Rough figures, taken from calculations and perturbed at random

## HfO2 in Pca21, Sr on Hf's site next to Ti on Hf's site
approximate HSE06 results
remark: the host may rearrange around Sr_Hf–Ti_Hf(+1); the host may rearrange around Sr_Hf–Ti_Hf(0)
transition level above valence band (+1/0): 0.65 eV

## 4H-SiC, Sc<sub>Si</sub>–V<sub>C</sub>
approximate HSE06 results
transition level above valence band (0/-1): 2.18 eV